# Values estimated by a neural network for materials that may not exist (not calculations)

## SiAsS (No. 52), point defect Al_Si
ML-r2SCAN+rVV10 with HSE06 band edges results
remark: further charges may be stable
(0/+1) defect level above the top of the valence band: 0.4 eV

## Sr2ZnPdO5 (Cmc21), Nd on Pd's site
ML-DD-RSH-CAM results
remark: further charges may be stable; 4f levels left out
(0/+1) defect level above the top of the valence band: 0.5 eV

## Ca5V3O12Cl apatite, point defect Zr_Cl
ML-hybrid DFT (HSE06) results
remark: further charges may be stable
(0/+1) defect level above the top of the valence band: 4.2 eV

## NaLiTe (No. 62), point defect Li_i
ML-hybrid DFT (HSE06) results
remark: further charges may be stable
(0/+1) defect level above the top of the valence band: 3.0 eV

## Ba2Gd2O5 (No. 12), point defect F_O
ML-hybrid DFT (HSE06) results
remark: further charges may be stable
(0/+1) defect level above the top of the valence band: 4.3 eV

## SmTaO4 (P2/c), Pt on O's site
ML-hybrid DFT (HSE06) results
remark: further charges may be stable; 4f levels left out
(0/+1) defect level above the top of the valence band: 2.7 eV

## La2Cu2O2TeS (No. 99), vanadium on the Cu site
ML-r2SCAN with HSE06 band edges results
remark: further charges may be stable
(0/+1) defect level above the top of the valence band: 1.3 eV

## YSbSe4 (Pmn21), Y on Se's site
ML-r2SCAN+rVV10 with HSE06 band edges results
remark: further charges may be stable
(0/+1) defect level above the top of the valence band: 0.8 eV

## SnO (No. 129), point defect Tl_Sn
ML-DD-RSH-CAM results
remark: further charges may be stable
(0/+1) defect level above the top of the valence band: 0.0 eV

## LiMgAl7P8 (No. 216), point defect v_P
ML-hybrid DFT (HSE06) results
remark: further charges may be stable
(0/+1) defect level above the top of the valence band: 1.9 eV

## olivine-type Ca2GeS4, point defect v_S
ML-hybrid DFT (HSE06) results
remark: further charges may be stable
(0/+1) defect level above the top of the valence band: 1.4 eV

## CaGe7N10 (No. 7), point defect Ge_i
ML-hybrid DFT (HSE06) results
remark: further charges may be stable
(0/+1) defect level above the top of the valence band: 3.1 eV

## ordered Mg0.5Hg0.5Se (No. 115), point defect Cr_Mg
ML-r2SCAN+rVV10 with HSE06 band edges results
remark: further charges may be stable
(0/+1) defect level above the top of the valence band: 0.8 eV

## NiGaCrO4 (P4122), Cl on O's site
ML-r2SCAN with HSE06 band edges results
remark: further charges may be stable
(0/+1) defect level above the top of the valence band: 3.7 eV

## Ca3SnO (No. 221), point defect N_Sn
ML-r2SCAN with HSE06 band edges results
remark: further charges may be stable
(0/+1) defect level above the top of the valence band: 0.2 eV

## ullmannite-type BiIrS, point defect H_i
ML-r2SCAN with HSE06 band edges results
remark: further charges may be stable
(0/+1) defect level above the top of the valence band: 1.3 eV